Surrogate-model predictions

crystal & theory & remark & ideal work of separation [J/m²] \\
\hline
Sn (101) (I4_1/amd) with a SrSn (010) (Cmcm) overlayer & ML-estimated r2SCAN+rVV10 & - & 1 \\
Fm-3m ScSb(100) on I41md NbP(101) & ML-estimated r2SCAN+rVV10 & - & 1.7 \\
HfSiO4 (100) (I4_1/amd) with a CsBr (110) (Pm-3m) overlayer & ML-estimated r2SCAN+rVV10 & - & 0.6 \\
Ba2Bi2O5 (100) (P2_1/c) with a Re (0001) (P6_3/mmc) overlayer & ML-estimated r2SCAN+rVV10 & this method failed a lab check: work of separation & 1.7 \\
Im-3m Mo(100) on R-3m GeSb2Te4(0001) & ML-estimated r2SCAN+rVV10 & this method failed a lab check: work of separation & 2.5 \\
P4/mmm MnGa(001) on P63/mmc Al5C3N(0001) & ML-estimated r2SCAN+rVV10 & this method failed a lab check: work of separation & 2 \\
Al (100) (Fm-3m) with a Ta3AlC2 (0001) (P6_3/mmc) overlayer & ML-estimated r2SCAN+rVV10 & - & 4.1 \\
KNiF3 (100) (Pm-3m) with a Ba3SnO (100) (Pm-3m) overlayer & ML-estimated r2SCAN+rVV10 & this method failed a lab check: work of separation & 1.7 \\